Predictions of a model fitted to DFT for known or invented materials:

We ran ML-r2SCAN on the (01-15) surface of NiPt2Sn4 in R-3m and found that its workfunction is 4.48 eV.
We ran ML-r2SCAN with HSE06 band edges on Ti3Rh5 on CdS(10-10) (remark: this method failed a lab check) and found that its n-SBH is 0.18 eV.
When BaAg2P in Cmcm is calculated with ML-r2SCAN, the plasma energy ħω_p is 3.02 eV.
We ran ML-r2SCAN on amorphous Ti52Pd48 oxynitride with 11% N (remark: a learned potential made the glass) and found that its energy of formation is -1.99 eV atom⁻¹.
We ran ML-r2SCAN+rVV10 on BaEu2In2As4 in Pm and found that its shear modulus is 27.8 GPa.
We ran ML-r2SCAN on a learned potential's paths on Pt migration by the vacancy mechanism in Pt4SnBi in C2/m (path: the easiest) and found that its barrier height for migration is 1.16 eV.
We ran ML-r2SCAN+rVV10 on CsNaAgAuCl4 in Fddd and found that its electron effective mass m* is 0.59 m0.
We ran ML-r2SCAN on the (110) surface of K2HgGeTe4 in I-4 and found that its energy of fluorine adsorption with the regularized-restored SCAN (r²SCAN) functional is -0.16 eV.
When the P4_2/mnm MoO2(101)/Pnma LaFeO3(100) interface is calculated with ML-r2SCAN+rVV10 (remark: this method failed a lab check), the separation work is 2.13 J/m².
We ran ML-r2SCAN+rVV10 with HSE06 band edges on Fm-3m Ag(111) deposited on Cmcm La3TaO7(001), lattice match 2 (remark: this method failed a lab check) and found that its n-SBH is 2.08 eV.
We ran ML-r2SCAN on Hf2GeC in P6_3/mmc and found that its electrical resistivity at 300 K is 19.5 uOhm cm.
We ran ML-r2SCAN+rVV10 on the P6/mmm VB2(10-11)/Pnma Sr2Sn(001) interface (remark: this method failed a lab check) and found that its separation work is 1.49 J/m².
When Ni2MnPtO6 in P1 is calculated with ML-HSE06, the estimated band gap Eg is 1.56 eV.
We ran ML-r2SCAN+rVV10 on Ag/Y site exchange in YAg5Se4 in Immm (charge: 0) and found that its site-exchange energy for two neighboring atoms is 0.72 eV.
When Sr3Ag9Zn2 in Immm is calculated with ML-r2SCAN, the bulk modulus is 58 GPa.
When a vacancy on the arsenic sublattice (V_As) in MgGa2SnAs4 in I-42m (in the growth that favours it most) is calculated with ML-r2SCAN with HSE06 band edges (remark: further charges may be stable), the formation energy with the Fermi level at midgap is 2.04 eV.
We ran ML-HSE06 with spin-orbit coupling where it matters, averaged at 300 K, over all directions on Y2S2BrCl in Pmm2 and found that its direction-averaged hole mass from HSE06 is 0.86 m0.
We ran ML-r2SCAN with HSE06 band edges on a nitrogen interstitial defect (N_i) in AlRh7F24 in P3_1 (in the growth that favours it most) (remark: further charges may be stable) and found that its formation energy with the Fermi level at midgap is 3.93 eV.
We ran ML-r2SCAN on Mg24Sc3GaCo3Rh in R-3 and found that its plasma energy ħω_p is 2.78 eV.
We ran ML-r2SCAN on Ba3ZnSnO6 in Ima2 (at 300 K) and found that its isotopically pure lattice thermal conductivity is 2.24 W m⁻¹ K⁻¹.
When amorphous Sn33Ge27Sb7Te33 is calculated with ML-r2SCAN+rVV10 (remark: a learned potential made the glass), the formation energy E_f is 0.04 eV atom⁻¹.
When amorphous Ge30As60Te10 is calculated with ML-r2SCAN+D3 (remark: a learned potential made the glass), the estimated Eg excluding tail states is 1.19 eV.
When NaNi6La4V8O24 in Pmm2 is calculated with ML-r2SCAN, the shear modulus is 92 GPa.
When Ta3B4 deposited on AlSb(110) is calculated with ML-r2SCAN with HSE06 band edges (remark: this method failed a lab check), the n-SBH is 0.78 eV.